Compound  Space group  Case  Functional  Remark  Result
Cu3 O14 P4  Pm-3m, no. 221  -  ML-HSE06  -  predicted electronic band gap 0.0 eV
AlGaN2 (100) [wurtzite (11-20)]/CaZn2As2 (10-11) heterojunction  -  -  ML-r²SCAN+rVV10 with HSE06 band edges  -  VBO (AlGaN2 relative to CaZn2As2) -2.3 eV
C2 F6 O6 Pd1 S2  P-1, no. 2  -  ML-r²SCAN+rVV10  -  B0 14 GPa
AlSb0.1875As0.8125/Al0.75In0.25P heterostructure, pseudomorphic on GaAs(001)  -  -  ML-HSE06 + spin-orbit coupling  this method failed a lab check  VBO (AlAs0.8125Sb0.1875 relative to In0.25Al0.75P) 0.7 eV
a-Si-Y-O (cation ratio Si:Y = 97:3)  -  -  ML-r2SCAN  a learned potential made the glass  predicted bandgap energy with band tails included 5.2 eV
ZnSnP2 (110)/trigonal SiO2 (01-11)  -  -  ML-r²SCAN+rVV10  this method failed a lab check  W_sep 1.0 J m⁻²
Zn (0001)/CuAu (101)  -  -  ML-r²SCAN+rVV10  this method failed a lab check  W_sep 2.0 J m⁻²
Co  Pm-3n, no. 223  isolated Rh impurity  ML-r2SCAN  -  solution energy relative to the elemental solute 0.1 eV
Si0.15625Ge0.84375/Si0.25Ge0.75 on GaAs(001)  -  -  ML-HSE06 + spin-orbit coupling  this method failed a lab check  CBO (Si0.25Ge0.75 relative to Si0.15625Ge0.84375) -0.1 eV
Fe (100)/monolayer antimonene junction  -  -  ML-r²SCAN+rVV10 with HSE06 band edges  this method failed a lab check  barrier height ΦBn 1.0 eV
Mn12 O23 V2 Zn6  Pmc21, no. 26  -  ML-r²SCAN+U  -  me* 0.5 m_0
Gd1 O3 Ru1(110) surface  Cmcm, no. 63  -  ML-r2SCAN  -  surface energy 1.6 J m⁻²